Estimates, from a fitted model

Using CHfInTa? Its ML-estimated linear thermal expansion coefficient is 8.2 10⁻⁶ K⁻¹.
Parameter used for La₃WBr₃O₆ — ML-estimated coefficient of linear thermal expansion: 7.6 10⁻⁶ K⁻¹